Estimated by a model fitted to DFT

According to ML-estimated r2SCAN+rVV10, ScNiSb(110)/KPrO2(10-14) has a W_sep of 0.8 J m⁻².

According to ML-estimated r2SCAN+rVV10, In(101) on a SiC(110) (zinc blende structure) substrate (remark: this method failed its lab check) has a W_sep of 1.9 J m⁻².

At the ML-estimated r2SCAN+rVV10 level, TiSi2(010) [Cmcm]/CaAg(111) shows a W_sep of 1.9 J m⁻².

According to ML-estimated r2SCAN+rVV10, Mg(10-11)/MnTe(10-10) (remark: this method failed a lab check: work of separation) has a W_sep of 0.9 J m⁻².